Approximate values from a learned model for known or invented materials:

When amorphous Ge0.04Sb0.14Te0.44Se0.38 is calculated with ML-r2SCAN+D3 (remark: a learned potential made the glass), the estimated band gap excluding tail states is 1.03 eV.
We ran ML-r2SCAN+rVV10 on RuP2 (101)/tetragonal HfO2 (100), coincidence cell 3 (remark: this method failed a lab check) and found that its ideal work of separation is 1.34 J m-2.
When perovskite UBaO3 in Pnma, No. 62 is calculated with ML-r2SCANh, the ΔHf is -3.48 eV/atom.
We ran ML-HSE06 hybrid DFT on Ir3GdO6 in P-3, No. 147 and found that its estimated band gap Eg is 2.92 eV.
When Al6InBi3O15 in Pnma is calculated with ML-r2SCAN+rVV10, the modulus of rigidity is 84 GPa.
We ran ML-r2SCAN+U on Sr2CoRhO5 in Cc and found that its hole effective mass mp* is 4.5 m_e.
When 1L-GeSe/NiAl (110) is calculated with ML-r2SCAN+rVV10, the unrelaxed work of separation W_sep is 1.50 J m-2.
When Sn2H12Ir4I9Br3 in P321 is calculated with ML-r2SCAN+rVV10, the estimated band gap Eg is 1.50 eV.
When Li5SbTe4 in I4/m, No. 87 is calculated with ML-r2SCAN meta-GGA, the modulus of rigidity is 17.5 GPa.
When PtIn2O4 in Ama2, No. 40 is calculated with ML-r2SCAN meta-GGA (remark: without LO-TO splitting), the maximum zone-center phonon frequency (no LO-TO splitting) is 664 cm-1.
When an As self-interstitial in Ag3Cs3As2 in R-3m, No. 166 is calculated with ML-DD-RSH-CAM (remark: further charges may be stable), the acceptor ionization energy (0/-) is 1.37 eV.
When the (40-1) facet of In2Zr4S in C2/m, No. 12 is calculated with ML-r2SCAN meta-GGA, the specific surface energy is 1.32 J m-2.
We ran ML-HSE06 hybrid DFT on La4TiSi2O9F6 in Pmc21 and found that its ε∞ is 3.11.
When AsCuTe2 in R3m, No. 160 is calculated with ML-DFT (PBEsol), the bulk modulus K is 56 GPa.
When Al4Zn2CoNa in P4/mmm, No. 123 is calculated with ML-r2SCAN meta-GGA, the ρ(300 K) is 12.4 uOhm cm.
When Rb2ZnBr4 in P21/m is calculated with ML-r2SCAN meta-GGA, the estimated band gap Eg is 4.33 eV.
We ran ML-r2SCAN meta-GGA on the (211) facet of Sn2BAs in I-42d, No. 122 and found that its specific surface energy is 0.89 J m-2.
We ran ML-r2SCAN+rVV10 on Ba3SnO (110)/MgV2O6 (001) (remark: this method failed a lab check) and found that its ideal work of separation is 1.23 J m-2.
When KMnF3 (111)/GdTaO4 (001) is calculated with ML-r2SCAN+rVV10 (remark: this method failed a lab check), the ideal work of separation is 1.22 J m-2.
We ran ML-r2SCAN+D3 on amorphous Ge42Sb8S50 (remark: a learned potential made the glass) and found that its energy of formation per atom is -0.16 eV/atom.
We ran ML-r2SCAN+rVV10 on C9H11FSb2O3 in P-1 and found that its bulk modulus K is 12.2 GPa.
We ran ML-r2SCAN meta-GGA on GaLaGe in I4_1md, No. 109 and found that its estimated band gap Eg is 0.00 eV.
We ran ML-r2SCAN+rVV10 on HgNa2F4 in I4_1/amd, No. 141 and found that its modulus of rigidity is 17.0 GPa.
When Nb4Cd4O11 in P4/mmm, No. 123 is calculated with ML-HSE06 hybrid DFT, the estimated band gap Eg is 0.00 eV.
When TiN (001) with a CoAl (110) overlayer is calculated with ML-r2SCAN+rVV10 (remark: this method failed a lab check), the ideal work of separation is 2.13 J m-2.
When 1L-WSi2N4/ZrN (100) is calculated with ML-r2SCAN+rVV10, the unrelaxed work of separation W_sep is 0.61 J m-2.
We ran ML-r2SCAN+rVV10 on 1L-GeSe/Pt3Sn (111) and found that its unrelaxed work of separation W_sep is 1.69 J m-2.
We ran ML-r2SCAN meta-GGA on Mn3Nb4VIn2Si2 in P-42m and found that its ΔHf is -0.25 eV/atom.
When NbGa3 on a CdS (000-1) substrate is calculated with ML-r2SCAN meta-GGA, the interfacial energy γ is 0.77 J m-2.
We ran ML-HSE06 + SOC on Si0.21875Ge0.78125/Si0.71875Ge0.28125 on Si0.71875Ge0.28125(001) (remark: this method failed a lab check) and found that its barrier height for electrons going from Si0.21875Ge0.78125 to Si0.71875Ge0.28125 is -0.24 eV.
When the (130) facet of Y3P in Cmcm, No. 63 is calculated with ML-r2SCAN meta-GGA, the vacuum work function is 3.15 eV.
When Ti4Te3O in Pmmm is calculated with ML-r2SCAN meta-GGA, the bare plasma frequency ωpl is 1.83 eV.